Learned estimates of DFT results for possibly hypothetical materials (not first-principles results).

1. Zn8TiSn15O40 (Cm, No. 8): ML-r²SCAN electron effective mass 0.28 m_e